Neural-network predictions (not calculations)

Q: What does ML-DFT (r2SCAN) give for Na₃Al₃Te₂O₁₂ [Ia-3d, No. 230]?
A: The shear modulus is 72 GPa.

Q: What does ML-DFT (r2SCAN) give for Ac₃O₄Br [Cmcm, No. 63]?
A: The shear modulus is 24 GPa.